Approximate values: calculated results with some random noise added.

Evaluating the E_rel (lowest found at r = 3.73 Å, q = +3, zero at the nearest pair) for B on Ga's site next to a vacancy of N in wurtzite GaN (P63mc) with approximate r2SCAN gives 1.3 eV.
The E_rel (lowest found at r = 3.38 Å, q = +2, zero at the nearest pair) obtained with approximate r2SCAN for a pair made of fluorine substituting for oxygen and fluorine substituting for oxygen (FO–FO) in zircon (ZrSiO4) is about -0.02 eV.
We consider a pair made of magnesium substituting for zirconium and an oxygen monovacancy (MgZr–VO) in monoclinic ZrO2, for which the approximate r2SCAN E_rel (lowest found at r = 3.96 Å, q = 0, zero at the nearest pair) is about 0.8 eV.
With the approximate r2SCAN functional, the E_rel (lowest found at r = 3.47 Å, q = 0, zero at the nearest pair) for a pair made of aluminum substituting for silicon and an oxygen-on-nitrogen antisite defect (AlSi–ON) in sinoite (Si2N2O) works out to about 1.08 eV.
This section concerns a pair made of substitutional germanium and substitutional tin (GeC–SnC) in cubic diamond (C) (remark: Ge_C–Sn_C(0) may not be converged), whose E_rel (lowest found at r = 3.56 Å, q = 0, zero at the nearest pair) in approximate r2SCAN is about -3.54 eV.
The E_rel (lowest found at r = 4.57 Å, q = +3, zero at the nearest pair) for a pair made of gallium substituting for zinc and an oxygen monovacancy (GaZn–VO) in wurtzite ZnO, according to approximate r2SCAN, is about -0.56 eV.
We consider Mg on In's site next to O on P's site in zinc-blende InP (F-43m), for which the approximate r2SCAN E_rel (lowest found at r = 4.9 Å, q = 0, zero at the nearest pair) is about 0.64 eV.
The E_rel (lowest found at r = 4.52 Å, q = +3, zero at the nearest pair) that approximate r2SCAN assigns to a pair made of niobium substituting for titanium and an oxygen monovacancy (NbTi–VO) in rutile (TiO2) (remark: sensitive to the host's soft mode; Nb_Ti–v_O(+3) may not be converged) is -0.3 eV.
Q: What is the approximate r2SCAN E_rel (lowest found at r = 4.48 Å, q = -2, zero at the nearest pair) for a pair made of gallium substituting for hafnium and nitrogen substituting for oxygen (GaHf–NO) in HfZrO4 (Pc, an ordered alloy)? A: about 0.0 eV.
Our approximate r2SCAN estimate of the E_rel (lowest found at r = 3.79 Å, q = 0, zero at the nearest pair) for a pair made of fluorine substituting for oxygen and lithium substituting for zinc (FO–LiZn) in wurtzite ZnO is 0.45 eV.
The approximate r2SCAN number for the E_rel (lowest found at r = 4.51 Å, q = 0, zero at the nearest pair) of a pair made of sodium substituting for calcium and a fluorine monovacancy (NaCa–VF) in CaF2 (Fm-3m) is 0.30 eV.
With approximate r2SCAN, the E_rel (lowest found at r = 4.45 Å, q = +3, zero at the nearest pair) for a pair made of fluorine substituting for oxygen and tungsten substituting for hafnium (FO–WHf) in HfZrO4 (Pc, an ordered alloy) is about -0.15 eV.
We report the approximate r2SCAN E_rel (lowest found at r = 3.88 Å, q = -3, zero at the nearest pair) for a pair made of carbon substituting for oxygen and lanthanum substituting for zirconium (CO–LaZr) in monoclinic ZrO2 as about -0.79 eV.
The E_rel (lowest found at r = 3.23 Å, q = -2, zero at the nearest pair) for Li on Ga's site next to P on N's site in wurtzite GaN (P63mc) (remark: Li_Ga–P_N can rearrange into a lower defect), according to approximate r2SCAN, is about -0.1 eV.
Within the approximate r2SCAN approximation, the E_rel (lowest found at r = 3.61 Å, q = +2, zero at the nearest pair) for a pair made of chlorine substituting for carbon and scandium substituting for silicon (ClC–ScSi) in 4H-SiC takes the value about 1.24 eV.
